Machine-learning estimates for materials that may not exist (not calculations):

RbKCaH4 (I4mm, no. 107); ML-r2SCAN meta-GGA; enthalpy of formation: -0.42 eV per atom